Rough figures, taken from calculations and perturbed at random.

The segregation energy (from the interior of GaN) obtained with approximate HSE06 hybrid DFT for arsenic substituted for nitrogen at the interface of AlN grown on GaN(0001) (2.85×10¹⁴ per cm²) is about -0.1 eV.
For reference, the approximate HSE06 hybrid DFT metastable transition level below conduction band (+4/+3) for a strontium–nitrogen defect pair (Sr(Hf)–N(O)) in polar orthorhombic hafnium oxide (Pca2_1, #29) (remark: the host may rearrange around N_O–Sr_Hf(+3)) is about 5.82 eV.
The binding energy (positive if they attract) (Fermi level at mid-gap) for a barium–barium defect pair (Ba(Hf)–Ba(Hf)) in m-hafnium oxide, according to approximate HSE06 hybrid DFT, is 0.55 eV.
Note on an oxygen divacancy (V(O)–V(O)) in cubic indium oxide: metastable transition level below conduction band (+3/+2) with approximate HSE06 hybrid DFT is 1.3 eV.
Q: What is the approximate HSE06 hybrid DFT metastable transition level below conduction band (0/-1) for a boron–aluminum defect pair (B(Mg)–Al(Mg)) in periclase (magnesium oxide) (remark: Al_Mg–B_Mg(-1) has rearranged away from the named sites; Al_Mg–B_Mg can rearrange into a lower defect)? A: 1.1 eV.
The table lists the approximate PBE0 transition level above valence band (-1/-2) for a zirconium–silicon defect pair (Zr(Al)–Si(Al)) in wurtzite aluminum nitride (P6_3mc, #186) (remark: the host may rearrange around Si_Al–Zr_Al(-1); the host may rearrange around Si_Al–Zr_Al(-2)) as 5.89 eV.
The approximate r2SCAN meta-GGA number for the top of the highest hop in which the guest moves of W migration by the vacancy mechanism in Ag (Fm-3m, fcc, on Ag's site, paired with a vacancy of Ag) (remark: The lowest form has the vacancy as far from the guest as the definition allows, so they may repel, and be kept together only by the definition) is about 1.15 eV.
We consider the HfSSe/SnS2 vdW heterojunction, for which the approximate r2SCAN+rVV10 with HSE06 band edges electron barrier from the lower sheet into the upper is about -0.28 eV.
In this work, the segregation energy (from the interior of In0.5Ga0.5P) for Be substituting for Al, Ga or In at the In0.5Al0.5P/In0.5Ga0.5P(001) interface (0.78×10¹⁴ per cm²) at the approximate r2SCAN meta-GGA level is about 0.00 eV.
Note on the PtTeSe/HfS2 vdW heterojunction: electron barrier from the lower sheet into the upper with approximate r2SCAN+rVV10 with HSE06 band edges is 0.0 eV.
In the approximate r2SCAN meta-GGA description of a boron–aluminum defect pair (B(Ga)–Al(Ga)) in wurtzite gallium nitride, the binding energy (positive if they attract) (Al_Ga(0) + B_Ga(0) → Al_Ga–B_Ga(0)) is about -0.37 eV.
This section concerns Pb in place of Ge at the interface of GaAs on Ge(110) (1.46×10¹⁴ per cm²), whose shift of the band offsets (GaAs less Ge) in approximate r2SCAN meta-GGA is 0.0 eV.
The short answer is that the approximate r2SCAN+rVV10 with HSE06 band edges conduction offset (film less substrate) for a KInTe2(211)/GdInO3(10-10) junction (remark: 4f levels left out) is -0.06 eV.
For a system consisting of interstitial aluminum diffusion in polar orthorhombic hafnium oxide (Pca2_1, #29, charge state +3) (remark: 1 of the search's elastic bands or relaxations gave no result, which could hide a lower path), the approximate r2SCAN meta-GGA upper bound on the migration barrier (in all three dimensions) is 3.1 eV.
